Estimated by a model fitted to DFT

| Crystal | Method | Remark | Result |
|---|---|---|---|
| TaP(101) deposited on Li(111) | ML-estimated r2SCAN+rVV10 | - | interface separation energy 2.67 J m⁻² |
| Fm-3m NaF(100) on P4/nmm BaHBr(001) | ML-estimated r2SCAN+rVV10 | - | interface separation energy 0.25 J m⁻² |
| Ag$_2$O(110) deposited on AlP(110) | ML-estimated r2SCAN+rVV10 | - | interface separation energy 2.29 J m⁻² |
| NbGa$_3$(101) deposited on Sr(0001) | ML-estimated r2SCAN+rVV10 | - | interface separation energy 2 J m⁻² |
| BaZrO$_3$(100) deposited on TiCoSb(110) | ML-estimated r2SCAN+rVV10 | - | interface separation energy 1.68 J m⁻² |
| Pm-3m NiAl(110) on Cmcm HfSi2(021) | ML-estimated r2SCAN+rVV10 | - | interface separation energy 2.69 J m⁻² |
| Ir$_3$Ge$_7$(110) deposited on Sr$_2$Nb$_5$O$_9$(001) | ML-estimated r2SCAN+rVV10 | - | interface separation energy 1.39 J m⁻² |
| Ir(111) deposited on ZrO2-terminated BaZrO$_3$(001) | ML-estimated r2SCAN+rVV10 | this method failed a lab check: a work of adhesion's change between two substrates | work of interfacial separation per unit area 1.32 J m⁻² |